Predictions of a model fitted to DFT for real and hypothetical materials (not simulated directly).

| Formula | Method | Remark | Valence band offset (first layer relative to the second layer) [eV] |
|---|---|---|---|
| PbGe₀.₇₅Hf₀.₂₅O₃/Sr₀.₅Ba₀.₅TiO₃ on a (001) BaHf₀.₂₅Ti₀.₇₅O₃ substrate | an ML model of a dielectric-dependent hybrid with spin–orbit coupling | this method failed a lab check | 0.4 |
| β-In₀.₅Al₁.₅O₃/β-In₀.₅Al₀.₅GaO₃ on a (010) β-Ga₂O₃ substrate | an ML model of a dielectric-dependent hybrid with spin–orbit coupling | this method failed a lab check | -0.4 |
| CaSnO₃/La₀.₅Bi₀.₅Lu₀.₅Y₀.₅O₃ on a (001) SrTiO₃ substrate | an ML model of a dielectric-dependent hybrid with spin–orbit coupling | this method failed a lab check | -1.9 |
| CaSnO3/LaAlO3 on BiAlO3(001) | an ML model of a dielectric-dependent hybrid with spin–orbit coupling | this method failed a lab check | -0.7 |
| NaNb₀.₇₅Ta₀.₂₅O₃/KNbO₃ on a (001) LaScO₃ substrate | an ML model of a dielectric-dependent hybrid with spin–orbit coupling | this method failed a lab check | 0.0 |
| SrSnO₃/SrTi₀.₂₅Sn₀.₇₅O₃ on a (001) Ba₀.₅Pb₀.₅TiO₃ substrate | an ML model of a dielectric-dependent hybrid with spin–orbit coupling | this method failed a lab check | -0.3 |
| SrTiO₃/NaNbO₃ on a (001) SrTiO₃ substrate | an ML model of a dielectric-dependent hybrid with spin–orbit coupling | this method failed a lab check | 0.4 |
| β-Al₀.₂₅In₀.₂₅Ga₁.₅O₃/β-Ga₁.₂₅Al₀.₇₅O₃ on a (010) β-AlGaO₃ substrate | an ML model of a dielectric-dependent hybrid with spin–orbit coupling | this method failed a lab check | 0.0 |
| β-Al₁.₂₅In₀.₂₅Ga₀.₅O₃/β-Al₁.₂₅In₀.₅Ga₀.₂₅O₃ on a (2̄01) β-Al₁.₂₅In₀.₅Ga₀.₂₅O₃ substrate | an ML model of a dielectric-dependent hybrid with spin–orbit coupling | this method failed a lab check | -0.2 |
| β-Al₀.₅In₀.₂₅Ga₁.₂₅O₃/β-Al₁.₂₅In₀.₂₅Ga₀.₅O₃ on a (001) β-Al₀.₅In₀.₅GaO₃ substrate | an ML model of a dielectric-dependent hybrid with spin–orbit coupling | this method failed a lab check | 0.3 |
| β-Al₀.₂₅In₀.₅Ga₁.₂₅O₃/β-Al₀.₇₅In₀.₅Ga₀.₇₅O₃ on a (001) β-In₀.₂₅Ga₁.₇₅O₃ substrate | an ML model of a dielectric-dependent hybrid with spin–orbit coupling | this method failed a lab check | 0.1 |
| NaSb₀.₇₅Ta₀.₂₅O₃/KSbO₃ on a (001) KNbO₃ substrate | an ML model of a dielectric-dependent hybrid with spin–orbit coupling | this method failed a lab check | -0.2 |